Surrogate-model predictions.

We ran ML-r2SCAN on NbRhCu4 in F-43m and found that its heat of formation is -0.12 eV atom⁻¹. When titanium diselenide (0001) [P3̄m1] on lead polonide (111) [Fm3̄m] is calculated with ML-r2SCAN+rVV10 with HSE06 band edges (remark: this method failed a lab check), the E_c − E_F at the interface is 0.39 eV. We ran ML-r2SCAN+rVV10 on lithium sulfide (110) [Fm3̄m] with a silver chloride (100) [Fm3̄m] overlayer, fit 2 (remark: this method failed a lab check) and found that its W_sep is 0.77 J/m2. When the ScCoSr₃O₆(111̄) surface in C2/c is calculated with ML-r2SCAN+U, the surface energy per unit area is 1.27 J/m2. We ran ML-r2SCAN+rVV10 on aluminum phosphide (110) [F4̄3m] with a titanium disilicide (010) [Cmcm] overlayer (remark: this method failed a lab check) and found that its W_sep is 1.88 J/m2. When the Pd₃Ca₂(112̄0) surface in R3̄m is calculated with ML-r2SCAN, the vacuum work function is 3.24 eV. When MnNb3S6 in P6322 is calculated with ML-r2SCAN, the shear modulus of elasticity is 52 GPa. When La2NbVC14 in P4mm is calculated with ML-r2SCAN, the bulk resistivity at room temperature is 48 uOhm cm. We ran ML-HSE06 + SOC on the junction between Si₀.₁₂₅Ge₀.₇₅Sn₀.₁₂₅ and aluminum arsenide, (110) orientation, at the in-plane lattice constant of Si₀.₈₇₅Ge₀.₁₂₅ (remark: this method failed a lab check) and found that its conduction band offset of AlAs with respect to Si₀.₁₂₅Ge₀.₇₅Sn₀.₁₂₅ is 0.07 eV. We ran ML-r2SCAN+U on a neutral Cr vacancy in CrCaF6 in I4/mmm (Cr-rich) and found that its E_form is 13.93 eV. When chlorine vacancy migration in NpBr₃Cl in Pmma (ion charge: -1, path: the easiest) is calculated with ML-HSE06 on a learned potential's paths, the diffusion barrier is 0.76 eV. We ran ML-r2SCAN+rVV10 on Hf₂SbTe₂ in bilayer form (remark: this method failed a lab check) and found that its work of separation W_sep is 0.363 J/m2. When potassium oxide (111) [Fm3̄m] with a VRh₃(100) [Pm3̄m] overlayer is calculated with ML-r2SCAN+rVV10 (remark: this method failed a lab check), the W_sep is 0.61 J/m2. We ran ML-r2SCAN+rVV10 on a-Sn₅₄Ge₂₇As₁₉ (at.%) (remark: a learned potential made the glass) and found that its density is 5.92 g/cm³. We ran ML-r2SCAN on LiTlS₂ in P6₃/mmc and found that its ε_∞ (r2SCAN) is 7.90. We ran ML-r2SCAN on AuVAlHf₃ in P4/mmm and found that its shear modulus of elasticity is 50 GPa. We ran ML-r2SCAN+rVV10 on aluminum antimonide (111)B [F4̄3m] with a ScRh₃(111) [Pm3̄m] overlayer (remark: this method failed a lab check) and found that its W_sep is 2.96 J/m2. When zinc sulfide (101̄0) [P6₃mc] [4H polytype] on top of Cu₃AsS₄(010) [Pmn2₁] is calculated with ML-r2SCAN+rVV10 with HSE06 band edges, the valence band offset of ZnS with respect to Cu₃AsS₄ is -0.98 eV. We ran ML-r2SCAN+rVV10 on MgZnPb6Se2S6 in P-1 and found that its heat of formation is -0.76 eV atom⁻¹. We ran ML-r2SCAN+rVV10 with HSE06 band edges on monolayer SnSe on Mo(111) (remark: this method failed a lab check) and found that its E_c − E_F at the interface is 0.62 eV. When Bi₄Se₃(0001) [R3̄m] on Ca₄Bi₂O(001) [I4/mmm] is calculated with ML-r2SCAN+rVV10 with HSE06 band edges (remark: this method failed a lab check), the E_c − E_F at the interface is 1.22 eV. We ran ML-r2SCAN+rVV10 on ordered Ba₁.₅Sr₀.₅Pd in C2/m and found that its bulk elastic modulus is 14.0 GPa. We ran ML-r2SCAN with HSE06 band edges on Ti₃Sb in contact with aluminum nitride (101̄0) (remark: this method failed a lab check) and found that its E_c − E_F at the interface is 2.30 eV. We ran an ML model of the study of adsorption in HSE06 (starting from r2SCAN's structures) on a (0001) slab of ZnAl₂O₄ (zinc aluminate) in R3̄m and found that its hydrogen adsorption energy calculated with the HSE06 hybrid functional is 2.13 eV.